| compound | symmetry | case | method | remark | result |
|---|---|---|---|---|---|
| Fm-3m NaCl(110) on R3m GeTe(11-20) | - | - | ML-r2SCAN+rVV10 with HSE06 band edges | - | valence band offset E$_{v}$(NaCl) − E$_{v}$(GeTe) -3.4 eV |
| Rh-Cu-Ga compound RhCuGa$_{2}$ | P2$_{1}$ | - | ML-DFT-r2SCAN | - | B$_{0}$ 157 GPa |
| RbLi3S2 | C2/m | Ni on Li's site | ML-r2SCAN with HSE06 band edges | further charges may be stable | (+/0) donor level above the valence band 1.9 eV |
| Al$_{0.0625}$Ga$_{0.9375}$As$_{0.75}$P$_{0.25}$/GaAs$_{0.0625}$Sb$_{0.9375}$ heterojunction (substrate: Si(001)) | - | - | ML-HSE06 with spin–orbit coupling | this method failed a lab check | conduction band offset E$_{c}$(GaAs$_{0.0625}$Sb$_{0.9375}$) − E$_{c}$(Al$_{0.0625}$Ga$_{0.9375}$As$_{0.75}$P$_{0.25}$) -0.1 eV |
| La-Zn-In compound LaZn$_{3}$In | I4mm | (103) facet | ML-r2SCAN+rVV10 | - | surface energy γ 1.2 J/m^2 |
| K$_{2}$O-HfO$_{2}$-La$_{2}$O$_{3}$ glass (32.1 mol% K$_{2}$O and 17.2 mol% La$_{2}$O$_{3}$, balance HfO$_{2}$) | - | - | ML-r2SCAN+rVV10 | a learned potential made the glass | mass density ρ$_{m}$ 6.0 g/cm3 |
| film of Nb$_{0.7}$Sr$_{0.3}$O$_{2.05}$ on Ge | - | - | ML-r2SCAN with hybrid band edges | a learned potential made the glass; this method failed a lab check | conduction-edge offset (Nb$_{0.7}$Sr$_{0.3}$O$_{2.05}$ minus Ge) 1.6 eV |
| Ra2AgO2F | R-3m | - | ML-DFT-HSE06 | - | predicted band gap 3.6 eV |
| NB$_{12}$H$_{2}$ | C2/c | - | ML-DFT-r2SCAN | without LO-TO splitting | ω$_{max}$(Γ) 2515 cm⁻¹ |
| two-layer ZrO | - | - | ML-r2SCAN+rVV10 | this method failed a lab check | separation work 0.45 J/m^2 |
| Mn$_{4}$Cr$_{4}$Se$_{7}$O$_{7}$ | Pmmn | - | ML-DFT-HSE06 | - | predicted band gap 0.0 eV |
| Pd$_{5}$GeAs | P4/mmm | neutral vacancy on the Pd sublattice, at the Pd-rich extreme | ML-DFT-r2SCAN | - | ΔE$_{f}$ 0.8 eV |
| YTa$_{3}$S$_{6}$ (yttrium tantalum sulfide) | P6$_{3}$22 | - | ML-r2SCAN+rVV10 | - | lattice contribution to the thermal conductivity at 300 K (directional average, single isotope per element, r2SCAN + BTE) 16 W/mK |
| Li$_{3}$Nd(BO$_{3}$)$_{2}$ | P2$_{1}$/c | - | ML-DFT-HSE06 | 4f levels left out | predicted band gap 6.6 eV |
| brucite-type Co(OH)$_{2}$ | - | - | ML-r2SCAN+U+rVV10 | without LO-TO splitting | ω$_{max}$(Γ) 3775 cm⁻¹ |
| Tl$_{3}$SCoO$_{6}$ | R-3c | - | ML-DFT-HSE06 | - | predicted band gap 3.0 eV |
| Ca (001) on a TaN (11−20) (ε-TaN structure) substrate | - | - | ML-r2SCAN+rVV10 | this method failed a lab check | work of interfacial separation per unit area 1.9 J/m^2 |
| MgPSe$_{3}$ (0001) (R-3) with a Cu (100) (Fm-3m) overlayer | - | - | ML-r2SCAN+rVV10 with HSE06 band edges | this method failed a lab check | E$_{c}$ − E$_{F}$ at the interface 1.4 eV |
| LaCSbO$_{6}$ | P312 | - | ML-DFT-r2SCAN | without LO-TO splitting | ω$_{max}$(Γ) 1164 cm⁻¹ |
| Sn4SeS3 | P-1 | Se vacancy | ML-DFT-HSE06 | further charges may be stable | (0/-) acceptor level above the valence band 1.0 eV |
| 1L BiOBr contacted by Ru (0001) | - | - | ML-r2SCAN+rVV10 with HSE06 band edges | this method failed a lab check | E$_{c}$ − E$_{F}$ at the interface -0.5 eV |
| Y-Pd-Ga compound Y$_{3}$Pd$_{3}$Ga$_{8}$ | Immm | - | ML-DFT-r2SCAN | - | B$_{0}$ 102 GPa |
| (100)-oriented Mg$_{2}$Sb$_{2}$O$_{7}$ surface | P-1 | from the bulk band edges | ML-DFT-HSE06 | - | E$_{vac}$ − E$_{VBM}$ 8.7 eV |
| Ni$_{4}$O$_{3}$F$_{2}$ | C2/m | - | ML-DFT-r2SCAN | without LO-TO splitting | ω$_{max}$(Γ) 589 cm⁻¹ |